formula, space group, case, theory, remark, result
cubic FeCo(110)/tetragonal FePt(101) interface, -, -, ML-r2SCAN+rVV10, this method failed a lab check, ideal work of separation (W_sep) 4.75 J m-2
K3(SeH)Se, P21/c, (011) surface, ML-r2SCAN+rVV10, -, ionisation energy 3.18 eV
"rhombohedral Sb(0001)/hexagonal Ti(0001) interface, lattice match 3", -, -, ML-r2SCAN+rVV10, this method failed a lab check, ideal work of separation (W_sep) 2.07 J m-2
CeAl2MgO6, "Pmc21, orthorhombic", -, ML-DFT (r2SCAN), -, compression modulus 204 GPa